Surrogate-model predictions

surrogate r2SCAN+rVV10 predicts that P4132 Mo3Al2C(110) on P6222 NbSi2(10-10) has a work of separation of 3.93 J/m2.
surrogate r2SCAN+rVV10 gives Li$_{2}$O (111) with a MoP$_{2}$ (010) overlayer (remark: this method failed a lab check: work of separation) a work of separation of 0.37 J/m2.